Estimates from a network trained on simulations for known or invented materials (not calculations)

| Crystal | Functional | Remark | Formation energy [eV/atom] |
|---|---|---|---|
| glassy 37La₂O₃-24.7ZrO₂-20.5MgO-17.8HfO₂ (mol%) | ML-r2SCAN+rVV10 | a learned potential made the glass | -3.62 |